Properties predicted by machine learning (not first-principles results):

We ran ML-HSE06 with spin–orbit coupling on InxGa1−xAs (x = 0.5625)/AlxGa1−xSb (x = 0.25), (001) orientation, at the in-plane lattice constant of GaSb (remark: this method failed a lab check) and found that its electron barrier from the first layer into the second is 1.0 eV.
We ran ML-r2SCAN meta-GGA on F in Cu at 850 K and found that its free energy of segregation to grain boundaries is -0.9 eV.
When amorphous Ni50B26Ti24 is calculated with ML-r2SCAN meta-GGA (remark: a learned potential made the glass; the modulus is about 15% above a fully relaxed glass's), the Young's modulus is 166 GPa.
We ran ML-r2SCAN+rVV10 with HSE06 band edges on an aluminum (001)/lithium metasilicate (100) (lithium metasilicate type) stack and found that its electron barrier is 2.7 eV.
When Cu3Pb3Pd15Sb3Sn (P4/mmm) is calculated with ML-r2SCAN meta-GGA, the bulk modulus is 126 GPa.
When the cadmium bromide (0001) [4H polytype]/RbTmS2 (0001) interface is calculated with ML-r2SCAN+rVV10 with HSE06 band edges (remark: 4f levels left out), the valence offset (film less substrate) is -3.7 eV.
When HfMg4Y5(001) (P4/mmm) is calculated with ML-r2SCAN meta-GGA, the surface energy is 0.9 J/m2.
When MnO4SeTi(001) (P4_322) is calculated with ML-r2SCAN meta-GGA, the ionization energy is 5.2 eV.
We ran ML-HSE06 with spin–orbit coupling on InxGa1−xP (x = 0.625)/gallium arsenide, (001) orientation, at the in-plane lattice constant of InP (remark: this method failed a lab check) and found that its electron barrier from the first layer into the second is -0.2 eV.
When amorphous Zr66Ti20Mg7Hf7 oxide is calculated with ML-r2SCAN+rVV10 (remark: a learned potential made the glass), the formation energy is -3.6 eV/atom.
When Al4In2Pd7Pt (Fmmm) is calculated with ML-r2SCAN meta-GGA, the plasma frequency is 5.5 eV.
When a (118)-oriented surface of bismuth antimonate (BiSbO4) (I4_1/amd) is calculated with ML-r2SCAN+rVV10, the surface energy is 0.7 J/m2.
We ran ML-r2SCAN with HSE06 band edges on interstitial Ga in K2ZrSi3O9 (P63/m) (in the growth that favours it most) (remark: further charges may be stable) and found that its formation energy with Fermi level in mid gap is 1.8 eV.
We ran ML-HSE06 hybrid DFT on Ca3F4O (Cc) and found that its predicted band gap is 5.9 eV.
We ran ML-r2SCAN meta-GGA on ScNbB2 (P4/mmm) and found that its shear modulus is 132 GPa.
When an aluminum (111)/tungsten disilicide (110) (molybdenum disilicide type) stack is calculated with ML-r2SCAN+rVV10 (remark: this method failed a lab check), the work of separation is 2.8 J/m².